## Al6 Cu6 Ni2 Sr9 Zr23 (space group P2_1/c)
ML-DFT-r2SCAN results
mean sound speed: 2.73 km/s

## La2Rh2Te5 (space group R-3m)
ML-DFT-r2SCAN results
volume-specific absorption cross-section σ_abs/V of a small sphere in H₂O (400–700 nm): 16.6 μm²/μm³